Estimated by a model fitted to DFT

At the estimated r2SCAN level, titanium hopping between interstitial positions in zinc-blende GaSb (q=+4) shows a migration barrier of 1.44 eV.